Machine-learning estimates, not calculations

ML-HSE06 predicts that the C_O-In_Hf complex in Hf0.5Zr0.5O2 in hafnia's polar orthorhombic form, with Hf and Zr in alternate (001) planes has a neutral binding energy of 3.06 eV.
estimated HSE06 predicts that O on the Si sublattice adjacent to one Ge atom in place of a host Si atom in 4H-SiC (remark: shallow levels aren't counted) has a +1/0 level below the conduction band minimum of 1.98 eV.
ML-HSE06 gives the F_N-Na_Ga pair in wurtzite GaN [P63mc] (remark: shallow levels aren't counted) a ε(+1/0) referenced to the valence band edge of 0.3 eV.
ML-HSE06 gives a complex of one Ta atom in place of a host Ga atom and the Ga vacancy at nearest-neighbour separation in β-Ga2O3 (remark: shallow levels aren't counted) a transition level above valence band (+2/+1) of 0.71 eV.
estimated r2SCAN predicts that Pd(Zr) diffusing via V(Zr) in ZrN (rock-salt) has an energy barrier for diffusion (excluding formation) of 3.02 eV.
ML-predicted r2SCAN gives Sc substituting Zn and migrating via a Zn vacancy in the -1 charge state in zinc-blende ZnSe a diffusion barrier of 1.44 eV.
ML-predicted HSE06 predicts that a complex of a Se atom occupying an As site and the As vacancy in zinc-blende GaAs has an energy lowering upon pairing, Se_As(+1) + v_As(-1) → Se_As–v_As(0) of 0.55 eV.
estimated HSE06 predicts that a nearest-neighbor pair of a F_O substitution and a C atom occupying a La site in hexagonal La2O3 (remark: shallow levels aren't counted) has a ε(-4/-6) referenced to the valence band edge of 5.11 eV.